These calculated values have been blurred a little, so none is exact

Within approximate HSE06, a nearest-neighbor pair of a missing indium atom and nitrogen substituting for oxygen in bixbyite In2O3 is found to have an association energy for N_O(+4) + v_In(0) → N_O–v_In(+4) of 5.15 eV.
B on Ga's site next to Mg on Ga's site in zinc-blende GaAs [F-43m] was studied in approximate HSE06, where its binding energy for all-neutral constituents equals 0 eV.